Estimated by a model fitted to DFT

P-6m2 WC(10-10) on Fd-3m Bi2Ru2O7(100) | estimated r²SCAN+rVV10 | work of separation W<sub>sep</sub> 1.61 J m⁻²
cubic LuPd(100)/tetragonal Nb<sub>3</sub>B<sub>2</sub>(100) stack | estimated r²SCAN+rVV10 | work of separation W<sub>sep</sub> 3.52 J m⁻²
Pnnm Pd2B(101) on R-3m NaHF2(01-12) | estimated r²SCAN+rVV10 (remark: this method failed a lab check: work of separation) | work of separation W<sub>sep</sub> 0.38 J m⁻²
cubic ZrC(100)/orthorhombic CsCuO(100) stack | estimated r²SCAN+rVV10 (remark: this method failed a lab check: work of separation) | work of separation W<sub>sep</sub> 1.09 J m⁻²
orthorhombic Pd<sub>3</sub>Te<sub>2</sub>(110)/cubic TiRe(110) stack | estimated r²SCAN+rVV10 | work of separation W<sub>sep</sub> 3.88 J m⁻²
cubic Ir(111)/monoclinic GdNbO<sub>4</sub>(010) stack | estimated r²SCAN+rVV10 (remark: this method failed a lab check: work of separation) | work of separation W<sub>sep</sub> 1.04 J m⁻²
hexagonal WC(10-10)/hexagonal Be(10-11) stack | estimated r²SCAN+rVV10 | work of separation W<sub>sep</sub> 4.8 J m⁻²
P63/mmc Os(10-10) on Fm-3m ZrB12(100) | estimated r²SCAN+rVV10 | work of separation W<sub>sep</sub> 4.62 J m⁻²